Output of a DFT surrogate for real and hypothetical materials (not first-principles results).

DyPt4In (space group F-43m) was studied in ML-r2SCAN, where its shear modulus of elasticity equals 59 GPa.

Within ML-r2SCAN, the (10-11) surface of Ta7Co6 (space group R-3m) is found to have a work function of 4.2 eV.

Sc2MnNiY4 (space group Cm) was studied in ML-r2SCAN, where its formation energy equals -0.1 eV atom⁻¹.

Within ML-r2SCAN+rVV10, ScNdCs₂Te₄ (space group Pmma, no. 51) is found to have a direction-averaged phonon thermal conductivity of the isotopically pure crystal at 300 K from the Boltzmann transport equation with r2SCAN of 1.1 W m-1 K-1.

Within ML-r2SCAN+U, Mg₃OF₅ (space group Amm2, no. 38) is found to have a formation energy of -3.5 eV atom⁻¹.

an Y₂O₃/4H-SiC gate stack was studied in ML-r2SCAN with hybrid band edges (remark: a learned potential made the glass; this method failed a lab check), where its ΔEc (Y₂O₃ relative to 4H-SiC) equals -0.2 eV.

Fm-3m Ir2P(100) on R-3m NaRhO2(10-14) was studied in ML-r2SCAN+rVV10 (remark: this method failed a lab check), where its ideal work of separation equals 2.7 J/m².

Within ML-r2SCAN+rVV10, the interface between Ru (0001) and Fe2P-structured Pd₂Si (0001) (remark: this method failed a lab check) is found to have an ideal work of separation of 3.7 J/m².